According to ML-DFT (r2SCAN), La9BiAl2 [P4/mmm] has a predicted energy gap of 0.00 eV.

According to ML-DFT (r2SCAN), Cs3Rb21I8O40(1 0 1) [Cmcm] has a surface energy γ of 0.33 J/m^2.

According to ML-r2SCAN+rVV10, Co6C13O12S2 [Cc] (remark: without LO-TO splitting) has a highest Γ-point phonon frequency of 2196 1/cm.

According to ML-DFT (r2SCAN), glassy Al2O3–Ta2O5–La2O3 (49 mol% Al2O3, 34 mol% Ta2O5, 17 mol% La2O3) (remark: a learned potential made the glass) has a formation energy E_f of -3.20 eV per atom.

According to ML-r2SCAN+rVV10 with HSE06 band edges, R-3m PdCoO2(01-12) on Im-3 IrAs3(100) (remark: this method failed a lab check) has an n-type SBH of 1.01 eV.

At the ML-DFT (r2SCAN) level, KNaReH9 [Pnma] shows a hole effective mass m_h* of 7.4 m_e.

At the ML-DFT (r2SCAN) level, melt-quenched amorphous Ta87Cu13 (at.%) (remark: a learned potential made the glass) shows a density of 15.49 g/cm3.

At the ML-DFT (r2SCAN) level, Ba4Cd4Ge19 [I-43m] shows a static dielectric constant ε_0 of 31.3.